Approximate values from a learned model for known or invented materials (not simulated directly).

Task: estimate the ML-r²SCAN + spin-orbit coupling result for Si13H13F2IN2 in P-1.
Answer: spin-splitting coefficient αCB 0.0000 eV Å

Q: What does ML-r²SCAN + spin-orbit coupling give for Zn(ClO₄)₂ in P2₁/c?
A: The spin-splitting coefficient αCB is 0.0000 eV Å.

Q: What does ML-r²SCAN + spin-orbit coupling give for RaPb₂S₃ in Immm?
A: The spin-splitting coefficient αCB is 0.0000 eV Å.

Q: What does ML-r²SCAN + spin-orbit coupling give for Tl11H9ClN4O4 in P-1?
A: The spin-splitting coefficient αCB is 0.0000 eV Å.

Task: estimate the ML-r²SCAN + spin-orbit coupling result for Zn(NO3)2 in Pa-3.
Answer: spin-splitting coefficient αCB 0.0000 eV Å

Q: What does ML-r²SCAN + spin-orbit coupling give for Sr₃H₅Cl in Cmcm?
A: The spin-splitting coefficient αCB is 0.0000 eV Å.

Q: What does ML-r²SCAN + spin-orbit coupling give for ZnGaH₅ in Immm?
A: The spin-splitting coefficient αCB is 0.0000 eV Å.

Task: estimate the ML-r²SCAN + spin-orbit coupling result for Cs8Nd2PoCl12F4 in I4/mmm.
Answer: spin-splitting coefficient αCB 0.0000 eV Å

Q: What does ML-r²SCAN + spin-orbit coupling give for Ba₃UN₄ in P2/c?
A: The spin-splitting coefficient αCB is 0.0000 eV Å.

Q: What does ML-r²SCAN + spin-orbit coupling give for Mg₂As₂S₆ in C2/m?
A: The spin-splitting coefficient αCB is 0.0000 eV Å.

Task: estimate the ML-r²SCAN + spin-orbit coupling result for Ge₈H₁₀F₃PTi in P-1.
Answer: spin-splitting coefficient αCB 0.0000 eV Å

Q: What does ML-r²SCAN + spin-orbit coupling give for BaTe₂P₂PdO₁₁ in P2/c?
A: The spin-splitting coefficient αCB is 0.0000 eV Å.

Task: estimate the ML-r²SCAN + spin-orbit coupling result for C₈H₁₃F₂N₃O₃S in P2₁.
Answer: spin-splitting coefficient αCB 0.0229 eV Å

Q: What does ML-r²SCAN + spin-orbit coupling give for Li₂MnCrO₅ in P4/mbm?
A: The spin-splitting coefficient αCB is 0.0000 eV Å.

Task: estimate the ML-r²SCAN + spin-orbit coupling result for Ca₃NiPb₂O₆ in Cmm2.
Answer: spin-splitting coefficient αCB 0.3068 eV Å

Q: What does ML-r²SCAN + spin-orbit coupling give for Na3Bi2AlS6 in C2/m?
A: The spin-splitting coefficient αCB is 0.0000 eV Å.

Q: What does ML-r²SCAN + spin-orbit coupling give for Ba₂SrPbSe₄ in P2/m?
A: The spin-splitting coefficient αCB is 0.0000 eV Å.

Q: What does ML-r²SCAN + spin-orbit coupling give for Zr₂H₆C₄N₇O₅ in P2₁/m?
A: The spin-splitting coefficient αCB is 0.0000 eV Å.

Task: estimate the ML-r²SCAN + spin-orbit coupling result for C16H8Br2F4Te2 in P-1.
Answer: spin-splitting coefficient αCB 0.0000 eV Å

Q: What does ML-r²SCAN + spin-orbit coupling give for HfMg₂Te₂SeS₇ in Pmm2?
A: The spin-splitting coefficient αCB is 0.2370 eV Å.

Task: estimate the ML-r²SCAN + spin-orbit coupling result for NaLaTe₂ in R-3m.
Answer: spin-splitting coefficient αCB 0.0000 eV Å

Task: estimate the ML-r²SCAN + spin-orbit coupling result for Fr₂Hf(BO₃)₂ in R-3m.
Answer: spin-splitting coefficient αCB 0.0000 eV Å

Task: estimate the ML-r²SCAN + spin-orbit coupling result for K5Tl2Sn2I9Cl6 in Pm.
Answer: spin-splitting coefficient αCB 0.2222 eV Å

Q: What does ML-r²SCAN + spin-orbit coupling give for C7H2AgI3O2 in P21/c?
A: The spin-splitting coefficient αCB is 0.0000 eV Å.

Task: estimate the ML-r²SCAN + spin-orbit coupling result for La2Tb2Te2H4SeS in P1.
Answer: spin-splitting coefficient αCB 0.0990 eV Å

Q: What does ML-r²SCAN + spin-orbit coupling give for CsHgBr₂ in I-42m?
A: The spin-splitting coefficient αCB is 0.1019 eV Å.

Q: What does ML-r²SCAN + spin-orbit coupling give for calcium metaborate (CaB₂O₄) in Imma?
A: The spin-splitting coefficient αCB is 0.0000 eV Å.

Q: What does ML-r²SCAN + spin-orbit coupling give for MgCO₃·5H₂O in P1?
A: The spin-splitting coefficient αCB is 0.0334 eV Å.

Task: estimate the ML-r²SCAN + spin-orbit coupling result for KCuNpS3 in Cmcm.
Answer: spin-splitting coefficient αCB 0.0000 eV Å

Q: What does ML-r²SCAN + spin-orbit coupling give for CsHgCl₃ in Pnma?
A: The spin-splitting coefficient αCB is 0.0000 eV Å.

Task: estimate the ML-r²SCAN + spin-orbit coupling result for Sb₅O₇Br in P2₁/c.
Answer: spin-splitting coefficient αCB 0.0000 eV Å

Q: What does ML-r²SCAN + spin-orbit coupling give for FrTl₂BiF₆ in Fm-3m?
A: The spin-splitting coefficient αCB is 0.0000 eV Å.